* hexagonal Nb4As3N (P63/mmc, No. 194): ML-DFT (r2SCAN) formation energy -0.9 eV per atom
* monoclinic Zn11MgLa (C2/m, No. 12): ML-DFT (r2SCAN) plasma frequency 5.2 eV